Estimates from a network trained on simulations for materials that may not exist (not calculations).

ML-r2SCAN run on Sr2Ti3TeRh2O16 [P-1] finished: estimated E_gap = 1.15 eV
ML-PBEsol run on ScCaS2 [#166] finished: estimated E_gap = 0.00 eV
ML-r2SCAN run on NiCo14Os [#38] finished: estimated E_gap = 0.00 eV
ML-r2SCANh run on KMgZr3Sc4N9 [P1] finished: estimated E_gap = 1.74 eV